monoclinic YCrP2O8 in C2/c, monoclinic; ML-r2SCAN+U and HSE06; combined IR intensity of all vibrational modes: 10840 km/mol
rhombohedral K2PbSnCl6 in R3, rhombohedral; ML-r2SCAN+rVV10 and r2SCAN; combined IR intensity of all vibrational modes: 2237 km/mol
Ca6HoEr3MnOs3O21 in C2/c; ML-r2SCAN+U and HSE06; combined IR intensity of all vibrational modes: 30667 km/mol
InAsO4 in P21/c; ML-r2SCAN+U and HSE06; combined IR intensity of all vibrational modes: 3748 km/mol
triclinic HTaO3 in P-1, triclinic; ML-r²SCAN; combined IR intensity of all vibrational modes: 8317 km/mol
monoclinic K2Ag4Te3 in C2/m, monoclinic; ML-r2SCAN+rVV10 and r2SCAN; combined IR intensity of all vibrational modes: 748 km/mol
orthorhombic Nd2GeO5 in Pnma, orthorhombic; ML-r²SCAN; combined IR intensity of all vibrational modes: 6406 km/mol
Nd2Sn2O7 in P63mc; ML-r²SCAN; combined IR intensity of all vibrational modes: 9015 km/mol
tetragonal Mg3SbN in P4/mbm, tetragonal; ML-r²SCAN; combined IR intensity of all vibrational modes: 5009 km/mol
SiF5Sb2PO3 in Cc; ML-r2SCAN+rVV10 and r2SCAN; combined IR intensity of all vibrational modes: 7366 km/mol
SrTeS2 in Pm; ML-r2SCAN+rVV10 and r2SCAN; combined IR intensity of all vibrational modes: 1587 km/mol
tetragonal Ba5Gd8Mn4O21 in I4/m, tetragonal; ML-r2SCAN+U and HSE06; combined IR intensity of all vibrational modes: 28774 km/mol
orthorhombic CaUO4 in Pnma, orthorhombic; ML-r²SCAN; combined IR intensity of all vibrational modes: 5974 km/mol
NaAuCl4 in C2/c; ML-r2SCAN+rVV10 and r2SCAN; combined IR intensity of all vibrational modes: 500 km/mol
monoclinic Na3Cr3Te4S2 in C2, monoclinic; ML-r2SCAN and HSE06; combined IR intensity of all vibrational modes: 2750 km/mol
tetragonal BaAl2Si2O8 in I4/m, tetragonal; ML-r²SCAN; combined IR intensity of all vibrational modes: 8605 km/mol